| Crystal | Theory | Remark | Work of interfacial separation [J m-2] |
|---|---|---|---|
| R-3c NdAlO3(0001) on Pnma PtSi(011) | ML-r2SCAN+rVV10 | this method failed a lab check | 1.66 |
| SiSe$_2$(010) covered by RbCl(100) | ML-r2SCAN+rVV10 | this method failed a lab check | 0.16 |
| OsP(10$\bar{1}$0) [P$\bar{6}$2m] covered by WS$_2$(0001) | ML-r2SCAN+rVV10 | this method failed a lab check | 0.71 |
| LiNbO$_2$(0001) covered by Ir$_4$Si$_5$(100) | ML-r2SCAN+rVV10 | this method failed a lab check | 1.17 |
| Pbcn W2C(010) on Im-3m W(110) | ML-r2SCAN+rVV10 | this method failed a lab check | 5.78 |
| F-43m InSb(110) on Fm-3m AgCl(100) | ML-r2SCAN+rVV10 | this method failed a lab check | 0.55 |
| hexagonal ZnS(0001)A [4H polytype] covered by Bi$_4$O$_7$(010) | ML-r2SCAN+rVV10 | this method failed a lab check | 0.78 |
| CaZrO$_3$(010) covered by CdSnP$_2$(100) | ML-r2SCAN+rVV10 | this method failed a lab check | 0.77 |
| Sr$_3$Sn$_2$O$_7$(100) covered by BaSe(100) | ML-r2SCAN+rVV10 | this method failed a lab check | 0.59 |
| Pnnm CuSe2(010) on F-43m GaSb(110) | ML-r2SCAN+rVV10 | this method failed a lab check | 0.58 |
| CsH(100) covered by Sr$_2$NI(10$\bar{1}$1) | ML-r2SCAN+rVV10 | this method failed a lab check | 0.22 |
| CaGa$_4$O$_7$(20$\bar{1}$) covered by Ta$_5$B$_6$(010) | ML-r2SCAN+rVV10 | this method failed a lab check | 2.20 |